Output of a DFT surrogate for materials that may not exist (not first-principles results):

At the ML-r²SCAN+rVV10 shifted to the HSE06 gap level, orthorhombic BaCdSe2 [No. 26] shows a refractive index at 589 nm of 2.7.